Formula & Symmetry & Functional & Result \\
\hline
Ta₃Ti₂V₆Mo₆F & #99 & ML-r²SCAN & ħω_p 4.50 eV \\
Rh₃Al₂ & #123 & ML-r²SCAN & ħω_p 4.95 eV \\
SrYIr₂ & #26 & ML-r²SCAN & ħω_p 2.71 eV \\
Y2Pt2Sn & P6/mmm & ML-r²SCAN & ħω_p 4.34 eV \\
Hf₂Pt₂Al & #127 & ML-r²SCAN & ħω_p 4.39 eV \\
Nb₄GaFe₆Pt & #1 & ML-r²SCAN & ħω_p 1.77 eV \\
CoInAs₃ & #1 & ML-r²SCAN & ħω_p 1.51 eV \\
HfSb₂Te₄Se₂ & #47 & ML-r2SCAN+rVV10 & ħω_p 2.43 eV \\
Sc₄Mn₆CrIr₆W & #123 & ML-r²SCAN & ħω_p 2.70 eV \\
Sr₂U₆Ge₃ & #127 & ML-r²SCAN & ħω_p 1.63 eV \\
Pd8Sb3 & R-3c & ML-r²SCAN & ħω_p 3.49 eV \\
Ca₂Ru₁₂Ag₇ & #174 & ML-r²SCAN & ħω_p 3.25 eV \\
GeP₂ & #191 & ML-r2SCAN, from the Fermi surface & average plasma frequency ωp 8.44 eV \\
Zr₂Cu₂Al & #65 & ML-r²SCAN & ħω_p 3.99 eV \\
BaCa3Pt & P63/mmc & ML-r²SCAN & ħω_p 2.17 eV \\
Ba₂PdAg₃Sn₄ & #115 & ML-r²SCAN & ħω_p 4.64 eV \\
Ti5WC5 & C2/m & ML-r²SCAN & ħω_p 3.34 eV \\
Ba₂Ag₃Ga & #44 & ML-r²SCAN & ħω_p 3.10 eV \\
Ti3CrTc3PdRu & P-6m2 & ML-r²SCAN & ħω_p 3.23 eV \\
MoMn4Ir & F-43m & ML-r²SCAN & ħω_p 2.25 eV \\
Ca₈YCr₂ & #71 & ML-r²SCAN & ħω_p 1.87 eV \\
Ba₃Pt₂O₉ & #167 & ML-r²SCAN & ħω_p 0.84 eV \\
GdYCu₁₆Bi₆ & #160 & ML-r²SCAN & ħω_p 2.35 eV \\
Ta₂AsPt₅Se₃S₂ & #5 & ML-r²SCAN & ħω_p 2.08 eV \\